# Machine-learning estimates

Ti₆RuBi₂ [P-62m, No. 189] | ML-r²SCAN | reflectance at 550 nm: 49 %
Mg₂ScMn₃Nb₃ [P3m1, No. 156] | ML-r²SCAN | smallest principal plasma frequency: 1.4 eV
LaMgPt₂Ga₄ [Amm2, No. 38] | ML-r²SCAN (remark: probably metallic, and in good metals electrons carry most of the heat) | minimum phonon thermal conductivity: 0.63 W/(m·K)
Lu₂In₂SeS₇ [I2₁2₁2₁, No. 24] | ML-r2SCAN+rVV10 | electron effective mass along c: 0.9 m_e
Sc₆Pd₅Cu [Immm, No. 71] | ML-r²SCAN | maximum plasma frequency: 5.8 eV
Ca₆CuAg₂ [Fmm2, No. 42] | ML-r²SCAN | ε″ (interband, 1 eV): 28
Al₂MoRu₃ [P-6, No. 174] | ML-r²SCAN | 13 component of the elastic stiffness tensor in Voigt notation: 164 GPa
Rb4OsO6 [R-3c] | ML-r²SCAN | in-plane (ab) electron effective mass: 4 m_e
LuFeO₂ [R-3m, No. 166], (01-12) surface plane, from the bulk band edges | ML-r²SCAN | EA: 2.9 eV
Ce₂Mo₂Si₂C [C2/m, No. 12] | ML-r²SCAN | energy of the lowest non-ferromagnetic order relative to the ferromagnetic state: -2 meV per magnetic atom
Er₂Si₂O₇ [P4₁2₁2, No. 92] | ML-r²SCAN | T_D derived from the average phonon frequency: 866 K
VRhIn [P-3m1] | ML-r²SCAN | energy of the lowest-lying plasmon: 13 eV